Estimated by a model fitted to DFT

surrogate r2SCAN+rVV10 predicts that a BaNbO3(100)/PrPt2(110) stack has a W_sep of 2.1 J/m².

surrogate r2SCAN+rVV10 gives a Sb(01-15)/V(110) stack a W_sep of 2.7 J/m².

surrogate r2SCAN+rVV10 gives an Ir(110)/cubic La(100) stack a W_sep of 4.5 J/m².

surrogate r2SCAN+rVV10 predicts that a ThRh3(100)/NbSb2(20-1) stack has a W_sep of 3.5 J/m².

surrogate r2SCAN+rVV10 predicts that a PtIn2(111)/Ni3B(010) stack has a W_sep of 2.8 J/m².

surrogate r2SCAN+rVV10 gives a BaPd(010)/LaSF(101) stack (remark: this method failed a lab check: work of separation) a W_sep of 0.7 J/m².

surrogate r2SCAN+rVV10 predicts that a TiIr3(100)/LiAlSi(100) stack (remark: this method failed a lab check: work of separation) has a W_sep of 4.9 J/m².

surrogate r2SCAN+rVV10 gives Fm-3m LaSe(100) on Pnma BiF3(100) (remark: this method failed a lab check: work of separation) a W_sep of 1.2 J/m².

surrogate r2SCAN+rVV10 gives a NaBr(110)/ZrCoBi(110) stack a W_sep of 1 J/m².

surrogate r2SCAN+rVV10 gives a Ti4O5(001)/AuZn(110) stack a W_sep of 2.1 J/m².

surrogate r2SCAN+rVV10 gives a Nb5Se4(110)/cubic HfO2(111) stack (remark: this method failed a lab check: work of separation) a W_sep of 0.8 J/m².

surrogate r2SCAN+rVV10 gives a Ti(10-10)/Ge4As2Te7(0001) stack (remark: this method failed a lab check: work of separation) a W_sep of 3 J/m².

surrogate r2SCAN+rVV10 gives a LaPb3(100)/Ti5Si4(001) stack a W_sep of 2.2 J/m².

surrogate r2SCAN+rVV10 gives a δ-NbN(100)/CaCN2(01-12) stack (remark: this method failed a lab check: work of separation) a W_sep of 1 J/m².

surrogate r2SCAN+rVV10 gives an YbSi2(11-20)/YSi(001) stack a W_sep of 1.5 J/m².

surrogate r2SCAN+rVV10 gives an YGe(001)/Cu3NbSe4(110) stack (remark: this method failed a lab check: work of separation) a W_sep of 1.3 J/m².

surrogate r2SCAN+rVV10 predicts that a TaN(10-10) [P-62m]/TiSi2(010) [Cmcm] stack has a W_sep of 3.7 J/m².

surrogate r2SCAN+rVV10 gives I4/mmm Ca4As2O(001) on I-4 ZnIn2Te4(100) a W_sep of 0.5 J/m².

surrogate r2SCAN+rVV10 predicts that a TiRu(100)/W5Si3(100) stack has a W_sep of 3.7 J/m².

surrogate r2SCAN+rVV10 gives a Bi3Se4(0001)/V3Si(111) stack a W_sep of 3.2 J/m².

surrogate r2SCAN+rVV10 gives a Nb5Si3(110)/Ni2Ge(100) stack a W_sep of 4 J/m².

surrogate r2SCAN+rVV10 gives P63mc Ru7B3(0001) on R-3m Sb2Te2Se(0001) (remark: this method failed a lab check: work of separation) a W_sep of 2.3 J/m².

surrogate r2SCAN+rVV10 predicts that a FeNi(001)/CuInTe2(001) stack (remark: this method failed a lab check: work of separation) has a W_sep of 1.7 J/m².

surrogate r2SCAN+rVV10 gives a Ni3C(01-12)/SrCaGe(100) stack (remark: this method failed a lab check: work of separation) a W_sep of 2.3 J/m².